{"formula": "NLa2Mg3", "sg": "P21212", "xc": "ML-r²SCAN", "estimated electronic band gap [eV]": 0.00}
{"formula": "DySbSe4", "sg": "Cm", "xc": "ML-r²SCAN+rVV10", "remark": "4f levels left out", "estimated electronic band gap [eV]": 0.63}
{"formula": "Y3HgBiAs3", "sg": "P4", "xc": "ML-r²SCAN+rVV10", "estimated electronic band gap [eV]": 0.00}
{"formula": "AgAl6ZrHo5K", "sg": "Immm", "xc": "ML-r²SCAN", "remark": "4f levels left out", "estimated electronic band gap [eV]": 0.00}
{"formula": "Cs4LiSn2VO7", "sg": "R3m", "xc": "ML-r²SCAN+rVV10", "estimated electronic band gap [eV]": 2.54}
{"formula": "La2Y2Mg2CoIr2Pd", "sg": "P4/mmm", "xc": "ML-r²SCAN", "estimated electronic band gap [eV]": 0.00}
{"formula": "Rh3CuMg6La6Ba", "sg": "P4/mmm", "xc": "ML-r²SCAN", "estimated electronic band gap [eV]": 0.00}
{"formula": "KMnTiCl6", "sg": "C2/c", "xc": "ML-r²SCAN+U+rVV10", "estimated electronic band gap [eV]": 1.64}